Neural-network predictions (not first-principles results):

At the ML-HSE06 level, melt-quenched amorphous Ga–Si–Se (19 at.% Ga, 17 at.% Si and 64 at.% Se) (remark: a learned potential made the glass) shows a predicted electronic gap not counting tail states of 2.6 eV.

At the ML-HSE06 level, amorphous Ge29Ga19Si8Se44 (remark: a learned potential made the glass) shows a predicted electronic gap not counting tail states of 1.9 eV.